| Compound | Space group | System | Functional | Remark | Ionization energy [eV] |
|---|---|---|---|---|---|
| CuCo₂Ti₂ZrAs₂P (111) | No. 216 | - | ML-r²SCAN | - | 4.51 |
| CaCu2O3 | C2/c | (010) surface | ML-r²SCAN | - | 4.63 |
| ZnDyCsTe₃ (010) | No. 63 | - | ML-r²SCAN | 4f levels left out | 2.81 |
| SrGaAlTe4 | P4/nbm | (100) surface | ML-r2SCAN+rVV10 | - | 5.77 |
| SrWN2 | R3m | (11-20) surface | ML-r2SCAN+rVV10 | - | 2.42 |
| ErKP₂S₇ (102̄) | No. 14 | - | ML-r²SCAN | 4f levels left out | 5.84 |
| TiGa₂₄Ge₅O₄₈ (010) | No. 10 | - | ML-r²SCAN | - | 7.08 |
| GaBiO₃ (011̄1) | No. 167 | - | ML-r²SCAN | - | 5.84 |